Properties predicted by machine learning for real and hypothetical materials.

Y2MoGeO8 [I-4, #82] by ML-r²SCAN -> polaron binding energy for electrons 306 meV